Compound	Symmetry	Method	E(VB) − E(VB−1) [eV]
Sn2UKCsS6	C2/c, #15	ML-r²SCAN+rVV10	0.244
Tl4H8C7N12O7	P1, #1	ML-r²SCAN+rVV10	0.076
SnCaSiS4	P21/m, #11	ML-r²SCAN+rVV10	0.128
Mg2Li13RaCl19	P-1, #2	ML-DFT (r2SCAN)	0.010